ML estimates (not first-principles results).

1. Mo2OS3 (P3m1, #156): ML-r²SCAN+rVV10 phonon cut-off frequency ν_max 606 1/cm
2. Ba2TiSe(PSe4)2 (Pmm2, #25): ML-r2SCAN phonon cut-off frequency ν_max 488 1/cm
3. LaFeSbN (P4/nmm): ML-r2SCAN phonon cut-off frequency ν_max 564 1/cm
4. Rb2Hg2MnI8 (C2/m, #12): ML-r²SCAN+rVV10 phonon cut-off frequency ν_max 179 1/cm
5. ordered Mg0.5Zn0.5Te (I-42d, #122): ML-r²SCAN+rVV10 phonon cut-off frequency ν_max 280 1/cm
6. CaZn2FeO4 (I-42m, #121): ML-r2SCAN phonon cut-off frequency ν_max 593 1/cm
7. La2AlWN5 (Imm2, #44): ML-r2SCAN phonon cut-off frequency ν_max 948 1/cm
8. Sr3TaNF8 (R-3): ML-r2SCAN phonon cut-off frequency ν_max 804 1/cm
9. HgAsPt (R3m, #160): ML-r²SCAN+rVV10 phonon cut-off frequency ν_max 256 1/cm
10. Ca4Hf3TiO12 (P-1): ML-r2SCAN phonon cut-off frequency ν_max 810 1/cm
11. RaNbOF5 (Pbcm, #57): ML-r2SCAN phonon cut-off frequency ν_max 932 1/cm
12. Mn2InBiIr12W2 (Cc, #9): ML-r²SCAN+U phonon cut-off frequency ν_max 248 1/cm
13. Y2Mo3N6 (Pbcn, #60): ML-r2SCAN phonon cut-off frequency ν_max 770 1/cm
14. CrAsSe (P2_13, #198): ML-r2SCAN phonon cut-off frequency ν_max 283 1/cm
15. Ru2AgGe (Fm-3m, #225): ML-r2SCAN phonon cut-off frequency ν_max 241 1/cm
16. Rb2P2S6 (Immm): ML-r²SCAN+rVV10 phonon cut-off frequency ν_max 698 1/cm